Crystal; Space group; Method; Mean electron mass [electron masses]
C8H11S5; #2; ML-r2SCAN+rVV10; 3